Surrogate-model predictions

Task: estimate the ML-estimated HSE06 hybrid DFT result for the (Ag_Hf + Vac_Hf) complex in m-HfO2 (remark: shallow levels aren't counted).
Answer: trap level E_t − E_v (4-/3-) 2.53 eV